{"compound": "Fe2Sb3", "space_group": "R-3c, No. 167", "method": "ML-r2SCAN", "resistivity times mean free path [×10⁻¹⁶ Ω m²]": 43.9}
{"compound": "O8SrV2Zn2", "space_group": "P-3, No. 147", "method": "ML-r2SCAN shifted to the HSE06 gap", "refractive index at long wavelengths": 1.84}
{"compound": "La5Sn", "space_group": "Cmmm, No. 65", "method": "ML-r2SCAN", "interband ε2 (0.5 eV)": 103}
{"compound": "Hf2Pd4Sb4Zr", "space_group": "I-42m, No. 121", "system": "300 K", "method": "ML-r2SCAN", "lattice thermal conductivity in 100 nm grains [W/(m K)]": 3.80}
{"compound": "CrNb2Se4", "space_group": "P63/mmc", "method": "ML-r2SCAN", "highest plasma frequency [eV]": 1.52}
{"compound": "InLa2O6Y", "space_group": "P6_3cm, No. 185", "method": "ML-r2SCAN", "highest phonon frequency [cm-1]": 628}
{"compound": "SnTi", "space_group": "P2_13, No. 198", "method": "ML-r2SCAN", "interband ε2 (5 eV)": 13.6}
{"compound": "Be2GeO4", "space_group": "Pmn21", "method": "ML-r2SCAN", "gap slope with pressure [meV/GPa]": 36}
{"compound": "Ga4Po3SeY8", "space_group": "P2_1/m, No. 11", "method": "ML-r2SCAN", "bulk over shear modulus": 1.60}
{"compound": "TiTaN2", "space_group": "P4/mmm", "method": "ML-r2SCAN", "resistivity times mean free path along best axis [×10⁻¹⁶ Ω m²]": 5.16}
{"compound": "Ni5O24P6Te", "space_group": "R3, No. 146", "method": "ML-r2SCAN+U+rVV10", "minimum lattice thermal conductivity [W/(m K)]": 1.55}
{"compound": "Sb4Tm3", "space_group": "I-43d, No. 220", "method": "ML-r2SCAN+rVV10", "remark": "4f moments left out", "net moment [μB per atom]": 0.000}
{"compound": "Ca5Si3 on 4H-SiC(0001)", "method": "ML-r2SCAN with HSE06 band edges", "remark": "this method failed a lab check", "hole barrier [eV]": 2.00}
{"compound": "AgC3Ta4", "space_group": "P6_3/mmc, No. 194", "method": "ML-PBEsol", "volume [Å³ per atom]": 12.7}
{"compound": "I5InPb2", "space_group": "I4/mcm, No. 140", "method": "ML-r2SCAN+rVV10", "longitudinal sound speed [km/s]": 2.33}
{"compound": "Fe4Si7", "space_group": "P-4c2, No. 116", "method": "ML-r2SCAN", "reflectance (650 nm) [%]": 46.9}